# Surrogate-model predictions for known or invented materials (not first-principles results)

Calculations on the tetragonal ZnF2 (110)/orthorhombic In4Se3 (010) interface with ML-r²SCAN+rVV10 (remark: this method failed a lab check) yield a separation work of 0.45 J/m2.

Calculations on Re2RuO6(001) [C2/c, monoclinic] with ML-r2SCAN yield a surface energy of 1.44 J/m2.

Calculations on AlSn2TlSe4 [Cmce, orthorhombic] with ML-r2SCAN yield an ε_inf of 10.3.

With ML-HSE06+SOC, we obtain for the junction between GaSb and In0.25Al0.1875Ga0.5625Sb, strained to ZnTe (001) (remark: this method failed a lab check) a VBO (first layer − the second layer) of -0.02 eV.

With ML-HSE06, we obtain for W2Pd8Ir11Co7 [P-3m1, trigonal] a predicted band gap Eg of 0.00 eV.

Calculations on Pt3Cr6V5S9O12 [R-3, rhombohedral] with ML-r²SCAN+U yield a modulus of rigidity (G) of 63 GPa.

Calculations on a-Ge16Sb33Te51 with ML-r²SCAN+rVV10 (remark: a learned potential made the glass) yield a density (d) of 5.78 g/cm³.

Calculations on amorphous Te54Mg27Ta19 oxide with ML-r²SCAN+rVV10 (remark: a learned potential made the glass) yield a Young's modulus E of 62 GPa.

With an ML model of a dielectric-dependent hybrid+SOC, we obtain for the junction between Ba0.5Pb0.5Sn0.5Ti0.5O3 and NaSbO3, strained to AgSbO3 (001) (remark: this method failed a lab check) a CBO (second layer − the first layer) of -1.84 eV.

With ML-r2SCAN, we obtain for Na2BSO4F3(01-2) [P-1, triclinic] (from the bulk band edges) a valence band maximum below the vacuum level of 7.94 eV.

Calculations on RhSn2 on GaAs(001) with ML-r²SCAN with HSE06 band edges (remark: this method failed a lab check) yield an n-type barrier height of 0.72 eV.

Calculations on the junction between In0.25Al0.0625Ga0.6875P and In0.3125Al0.6875As0.0625P0.9375, strained to In0.25Al0.75P (001) with ML-HSE06+SOC (remark: this method failed a lab check) yield a CBO (second layer − the first layer) of -0.29 eV.